Estimates for ideal, clean interfaces

[estimated r2SCAN+rVV10] tetragonal TlInTe2(110)/tetragonal GeO2(100) interface: interfacial work of separation = 0.4 J/m2
[estimated r2SCAN+rVV10] P42/nmc ZrO2(100) on R-3m Bi2Te2S(0001): interfacial work of separation = 0.5 J/m2
[estimated r2SCAN+rVV10] P63/mmc Tm(0001) on Fm-3m AcH2(111): interfacial work of separation = 1.8 J/m2
[estimated r2SCAN+rVV10] F-43m AlSb(111)B on R-3m Bi2Te2Se(0001): interfacial work of separation = 0.3 J/m2
[estimated r2SCAN+rVV10] F-43m BN(110) on Immm Na2PtO2(001): interfacial work of separation = 0.7 J/m2
[estimated r2SCAN+rVV10] monoclinic Ni3Sn4(100)/orthorhombic BaPd(111) interface: interfacial work of separation = 2.1 J/m2
[estimated r2SCAN+rVV10] Pm-3m PbTiO3(100) on P63/mmc BN(0001): interfacial work of separation = 0.4 J/m2
[estimated r2SCAN+rVV10] rhombohedral MgPdF6(01-12)/rhombohedral IrF3(01-12) interface: interfacial work of separation = 1.9 J/m2
[estimated r2SCAN+rVV10] orthorhombic InGaN2(010) [wurtzite (10-10)]/orthorhombic AlInN2(110) [wurtzite (10-10)] interface: interfacial work of separation = 3.9 J/m2
[estimated r2SCAN+rVV10] C2/m NbAs2(001) on Pm-3m KZnF3(110) (remark: this method failed a lab check: work of separation): interfacial work of separation = 1.1 J/m2
[estimated r2SCAN+rVV10] Pm-3m HoMg(100) on Cmcm Ta3N5(110) (remark: this method failed a lab check: work of separation): interfacial work of separation = 3.1 J/m2
[estimated r2SCAN+rVV10] hexagonal Ti3Se4(10-10)/cubic SrF2(110) interface (remark: this method failed a lab check: work of separation): interfacial work of separation = 0.8 J/m2